Approximate values: calculated results with some random noise added.

Result for fluorine at the sulfur position adjacent to a molybdenum-site vacancy (F(S)–V(Mo)) in molybdenite (MoS2) (#194), approximate HSE06 hybrid DFT level, Eb (energy cost of separating the pair) for neutral pair from neutral constituents: about 2.5 eV.
For the band offset shift (In0.5Al0.5P − In0.5Ga0.5P) of Bi_P at the In0.5Al0.5P/In0.5Ga0.5P(001) interface (1.55×10¹⁴ per cm²), approximate HSE06 hybrid DFT yields 0.00 eV.
As for C on Si's site next to Sn on Si's site in diamond cubic Si (Fd-3m), the Eb (energy cost of separating the pair) for neutral pair from neutral constituents with approximate HSE06 hybrid DFT comes out at 0.44 eV.
The Eb (energy cost of separating the pair) for (B(Si)–Pt(Si)) (q = -1) from B(Si) (q = -1) + Pt(Si) (q = 0) obtained with approximate r2SCAN meta-GGA for a substitutional boron atom adjacent to a substitutional platinum atom (B(Si)–Pt(Si)) in diamond cubic Si is about -0.24 eV.
As for indium at the tin position adjacent to zinc at the tin position (In(Sn)–Zn(Sn)) in rutile SnO2 (#136), the Eb (energy cost of separating the pair) for (In(Sn)–Zn(Sn)) (q = -3) from In(Sn) (q = -1) + Zn(Sn) (q = -2) with approximate PBE0 comes out at -0.95 eV.
